# Values estimated by a neural network for real and hypothetical materials (not simulated directly)

According to ML-r2SCAN+rVV10, CaNaRb2Br5 (Cmcm, #63) has an estimated Eg (direct) of 4.8 eV.